Estimates, from a fitted model

ML-estimated static dielectric constant
Ba2CaLa2O6 30.9
GeIrO6Os [P312, #149] 18.6
Mg0.14Sr0.86O 13.7
InO6Sb0.9As0.1Sr2 15.9
CeGaO3 23.8
orthorhombic perovskite GdO3Rh 16.4
LaY4O7Br 15.2
In4Se7Sr 13.8
Pd0.9Se1.92Zn0.1 18.3
CoCrGaO4 10.5
AgBiCrMoO8 24.2
BaO3S [P21/c, #14] 9.2
SrMn0.92Al0.16Si1.8816Ti0.0384O6 8.7
I3KMn 7.9
Na2Ga2Si3H4O12 5.9
Ca2MgS7Si2 10.3
AgO7P2Yb 9.5
CaH4O9Se2 7.1
CsFeNi2Cl7 5.6
Rb2TeO4 7.1
H2Mo2Ni3O10 7.9
F15Sc2Y3 6.6
B3LaO10Sr4 11.2
Ba2S21Si6Sn2Y2 10.5